Surrogate-model predictions

| Compound | Space group | Case | Method | Remark | Result |
|---|---|---|---|---|---|
| monoclinic ZrO2 | - | N substituting for O paired with the Zr vacancy | ML-predicted HSE06 | shallow levels aren't counted | ε(-3/-5) referenced to the valence band edge 3.14 eV |
| polar orthorhombic HfO2 | - | 1NN complex of a single N atom replacing O with the N-on-O substitution | ML-predicted HSE06 | shallow levels aren't counted | +4/+3 thermodynamic level (from VBM) 1.53 eV |
| fluorite CeO2 | - | first-neighbour pair formed by a single W atom replacing Ce and one Be atom in an interstitial position | ML-estimated HSE06 | shallow levels aren't counted | transition level for 0/-1 relative to the VBM 3.27 eV |
| cubic diamond (C) | - | one F atom in place of a host C atom paired with an extra Cl atom between lattice sites at nearest-neighbour distance | ML-HSE06 | shallow levels aren't counted | transition level above valence band (+1/0) 1.66 eV |
| 4H-SiC | - | S occupying one Si site next to P at a site normally held by C | ML-estimated HSE06 | shallow levels aren't counted | thermodynamic charge transition level (+2/+1) from the valence band 1.28 eV |
| α-Al2O3 | - | complex of a lithium interstitial and a manganese interstitial | ML-predicted HSE06 | shallow levels aren't counted | transition level above valence band (0/-2) 7.93 eV |
| wurtzite BeO | - | nearest-neighbour pair of interstitial C and a single Y atom replacing Be | ML-estimated HSE06 | shallow levels aren't counted | energy of the +3/+2 transition above the valence band top 2.41 eV |
| wurtzite GaN | P63mc | Sc on Ga's site next to interstitial Mn | ML-predicted HSE06 | shallow levels aren't counted | energy of the +2/+1 transition above the valence band top 1.63 eV |
| diamond-cubic Ge | Fd-3m | S on Ge's site next to vanadium (V, which isn't a vacancy) on Ge's site | ML-predicted hybrid DFT (HSE06) | shallow levels aren't counted | donor level (+1/0) above Ev 0.54 eV |
| rutile SnO2 | - | W on Sn's site next to a vacancy of O | ML-HSE06 | shallow levels aren't counted | (+4/+3) level measured from the valence band maximum 1.38 eV |
| c-Si | - | single Bi atom replacing Si next to Mn at an interstitial site | ML-predicted HSE06 | shallow levels aren't counted | +2/+1 thermodynamic level (from VBM) 0.63 eV |
| rhombohedral LaAlO3 | R-3c | Cd at an Al site next to a Ti atom occupying an Al site | estimated HSE06 | shallow levels aren't counted | thermodynamic +2/+1 level above the valence band 0.3 eV |